Machine-learning estimates for known or invented materials (not simulated directly)

| crystal | space group | case | theory | remark | result |
|---|---|---|---|---|---|
| monoclinic Ba₄SbO₇ | P2₁, monoclinic | 300 K | ML-r2SCAN | - | median phonon scattering time for heat-carrying modes 5.0 ps |
| amorphous Ge59Se13Te28 | - | - | ML-r2SCAN+rVV10 | a learned potential made the glass | CN_avg 3.2 |
| monoclinic AgGa₅Al | C2/c, monoclinic | - | ML-r2SCAN | - | width of the photon-energy range with hyperbolic dispersion 0.000 eV |
| cubic MnNi₃C | Pm3̄m, cubic | - | ML-r2SCAN | - | net magnetic moment μ 0.937 μ_B/atom |